Machine-learning estimates, not calculations

| formula | symmetry | case | functional | migration barrier [eV] |
|---|---|---|---|---|
| zinc-blende BN | - | interstitial Cd (Cd_i) diffusion, q = +2 | estimated r2SCAN | 1.86 |
| β-Ga2O3 | - | vacancy-assisted diffusion of substitutional Ag on Ga sites, q = -5 | ML-predicted HSE06 | 1.93 |
| 4H-SiC | - | interstitial vanadium diffusion, q = 0 | ML-estimated r2SCAN | 2.78 |
| zinc-blende GaP | - | interstitial Si (Si_i) diffusion, q = +2 | ML-r2SCAN | 1.16 |
| ZrN | Fm-3m | As migration by the vacancy mechanism, rock-salt, on Zr's site, paired with a vacancy of Zr | estimated r2SCAN | 2.96 |
| polar orthorhombic HfO2 | - | vacancy-assisted diffusion of substitutional As on O sites, q = +3 | ML-estimated r2SCAN | 1.89 |
| monoclinic ZrO2 | - | interstitial Zn (Zn_i) diffusion, q = +2 | ML-estimated HSE06 | 2.19 |
| diamond-cubic C | - | vacancy-assisted diffusion of substitutional Mo on C sites, q = -1 | ML-estimated r2SCAN | 8.38 |
| fluorite-type CaF2 | - | vacancy-assisted diffusion of substitutional Cl on F sites, q = -1 | ML-predicted r2SCAN | 2.85 |
| wurtzite BeO | - | vacancy-assisted diffusion of substitutional Te on O sites, q = +2 | surrogate r2SCAN | 4.12 |
| zircon-type HfSiO4 | - | interstitial Ta (Ta_i) diffusion, q = +4 | surrogate HSE06 | 1.02 |
| wurtzite AlN | - | interstitial Sc (Sc_i) diffusion, q = +3 | ML-predicted r2SCAN | 1.9 |